Q: What does ML-r²SCAN give for Si₃O₆Br (C2/m, no. 12)?
A: The hole effective mass mp* is 4.4 m_0.

Q: What does ML-r²SCAN give for SrCeV₂O₈ (P3̄m1, no. 164)?
A: The hole effective mass mp* is 2.74 m_0.

Task: estimate the ML-r²SCAN result for Ga₂AlO₄ (C2/m, no. 12).
Answer: hole effective mass mp* 1.46 m_0

Task: estimate the ML-r2SCAN+rVV10 result for Cu₂HgO₄ (P4₂/mmc, no. 131).
Answer: hole effective mass mp* 2.74 m_0

Q: What does ML-r²SCAN give for K₄Hf₂ZrSc₂F₂₃ (Cm, no. 8)?
A: The hole effective mass mp* is 17.5 m_0.

Task: estimate the ML-r²SCAN result for Y₃BiO₃ (C2/m, no. 12).
Answer: hole effective mass mp* 0.285 m_0

Task: estimate the ML-r2SCAN+rVV10 result for H₂₇C₂₉N₅O₁₀ (I4cm, no. 108).
Answer: hole effective mass mp* 10.1 m_0

Q: What does ML-r2SCAN+rVV10 give for Cs₁₅ReI₃F₁₈ (Cc, no. 9)?
A: The hole effective mass mp* is 30.6 m_0.

Task: estimate the ML-r²SCAN result for La2SiSe2S7 (P21/c).
Answer: hole effective mass mp* 2.03 m_0

Q: What does ML-r²SCAN give for CsNa₂(SH)₃ (P2₁/m, no. 11)?
A: The hole effective mass mp* is 2.32 m_0.

Task: estimate the ML-r²SCAN result for LiGe₃AsTe₅ (Cm, no. 8).
Answer: hole effective mass mp* 0.317 m_0

Q: What does ML-r2SCAN+U give for CoSbO₄ (Cmmm, no. 65)?
A: The hole effective mass mp* is 2.50 m_0.